Estimates, from a fitted model

compound | ML-estimated electron effective mass [m_e]
As5 Fe1 Mg2 Sr4 1.75
B1 Cl1 O4 Sb2 0.82
Bi4 Cl2 Gd2 O11 Sm2 0.386
O1 Si12 0.307
Cs3 Ga2 S11 Sn2 Y3 0.77
Sb1 Te3 Tl3 0.250
Fe2 Ge1 S5 Si1 4.26
LaZn3As2.88P0.12 0.372
In1.6Cu0.37Se2.63 0.124
Tb3Os2Rh3S13 0.88